Learned estimates of DFT results for possibly hypothetical materials:

crystal & symmetry & case & functional & remark & result \\
\hline
CuMnCr2O6 & P1 & - & ML-r2SCAN+U & - & hole mass 4 m₀ \\
LiCa2AlTe4 & P1, no. 1 & Li monovacancy (VLi) & ML-DD-RSH-CAM & further charges may be stable & (-/0) level relative to the valence band maximum 0.4 eV \\
bilayer InOCl & - & - & ML-r2SCAN+rVV10 & this method failed a lab check & interlayer separation energy 0.21 J m⁻² \\
Li2CdSiO4 & I-42m, no. 121 & - & ML-r2SCAN & - & static dielectric constant 8 \\
trigonal SnSe2 (0001)/tetragonal Ba3TiS5 (001) heterostructure & - & - & ML-r2SCAN+rVV10 with HSE06 band edges & - & VBO (film relative to the substrate) -0.7 eV \\
CuNiF5 & Immm & - & ML-r2SCAN+U & without LO-TO splitting & top zone-centre optical mode 616 cm^-1 \\
TiVWMo3 & P21/m, no. 11 & - & ML-r2SCAN & - & ΔH_f -0.1 eV/atom \\
PrEu2TaO7 & P21/c, no. 14 & temperature: 300 & ML-r2SCAN & - & mean κ_lat at 300 K with no phonon–isotope scattering (r2SCAN phonon BTE) 2.8 W/(m K) \\
ZnGaAlO4 & Imma, no. 74 & N-on-O substitution (NO) & an ML model of the study of a defect (r2SCAN, against HSE06's band edges) & further charges may be stable & ΔH_f of the defect at E_F = E_VBM + E_g/2 in its most favorable growth limit 2.5 eV \\
TaSb3O8 & P1, no. 1 & neutral O monovacancy (VO), O-rich conditions & ML-r2SCAN & - & formation enthalpy 2.8 eV \\
amorphous Si65P9S19B7 & - & - & ML-r2SCAN with HSE06's shift & a learned potential made the glass; this method failed a lab check & estimated optical band gap (Tauc) 1.4 eV \\
Y4Ru3 & I-43m, no. 217 & - & ML-r2SCAN & - & estimated band gap E_g 0.0 eV \\
CeHf2Hg3O9 & R3m & - & ML-r2SCAN & - & incompressibility 157 GPa \\
bilayer PdSeS & - & - & ML-r2SCAN+rVV10 & this method failed a lab check & interlayer separation energy 0.41 J m⁻² \\
CaHf0.5Zr0.5O3/KNbO3 heterojunction, coherently strained to (001)-oriented Ba0.5Pb0.5TiO3 & - & - & an ML model of a dielectric-dependent hybrid + SOC & this method failed a lab check & VBO (first layer relative to the second layer) -0.4 eV \\
Sr2Pd5Ru5(001) & Amm2, no. 38 & - & ML-r2SCAN+rVV10 & - & surface formation energy 1.4 J m⁻² \\
Sr (111) on a tungsten carbide-structured MoC (10−11) substrate & - & - & ML-r2SCAN+rVV10 & this method failed a lab check & work of separation (WoS) 1.9 J m⁻² \\
spinel Lu2CdSe4 & - & - & ML-GW (G0W0 from r2SCAN) & - & estimated band gap E_g 2.0 eV \\
In0.0625Al0.25Ga0.6875As/GaAs heterojunction, coherently strained to (001)-oriented In0.25Al0.75As & - & - & ML-HSE06 + SOC & this method failed a lab check & CBO (second layer relative to the first layer) -0.1 eV \\
LiSrSb & Pnma & (101) surface & ML-r2SCAN+rVV10 & - & ionization potential 3.2 eV \\
Mo2SeSBr8 & Cm, no. 8 & - & ML-r2SCAN+rVV10 & - & ΔH_f -0.6 eV/atom \\
a-Y0.57Hf0.37Nb0.06O0.8N0.63 & - & - & ML-r2SCAN+rVV10 & a learned potential made the glass & gravimetric density 6.8 g/cm³ \\
amorphous Fe44Al34Hf22 oxide & - & - & ML-r2SCAN+rVV10 & a learned potential made the glass & gravimetric density 5.8 g/cm³ \\
Pd2Ag3(311) & Fdd2, no. 43 & - & ML-r2SCAN & - & surface formation energy 1.2 J m⁻² \\